Using NaHgSb? Its ML-estimated thermal conductivity λ is 0.0046 W/(cm K).
K2SBr6 (Fm-3m, No. 225) / ML-estimated elastic constant C12 / 12.6 GPa
Typical ML-estimated room-temperature thermal conductivity of TiAg2P2: 0.200 W/(cm K)
Quick answer: PdC3I7O5FN has a room-temperature ML-estimated volume per atom of 24.0 Å³.
Importantly, the ML-estimated characteristic Debye temperature of Zr0.75Ti0.25 is 311 kelvins.
Likewise, AgCO possesses an ML-estimated zero-frequency dielectric constant of 20.7.
If I recall correctly, SrCd6 has an ML-estimated work function of 3.75 eV.
-- ML-estimated band gap of Li18As3S15C2Cl9 is 3.1 eV